Machine-learning estimates for materials that may not exist (not simulated directly).

crystal  space group  theory  result
K2Rb2Tl2GeH8Cl4  P63/mmc  ML-r²SCAN+rVV10  bandgap pressure coefficient αP -118 meV/GPa
PtCoZnO4  Imma, no. 74  ML-r²SCAN+U  Poisson ratio 0.352
In4MgCdSe4S4  P-4, no. 81  ML-DD-r²SCANH with spin-orbit coupling  Eg^dir − Eg (DD-r2SCANH) 0.000 eV
Ru4GaBe6Sc8  Pmmn, no. 59  ML-r2SCAN  DOS at the Fermi level 0.519 per eV per atom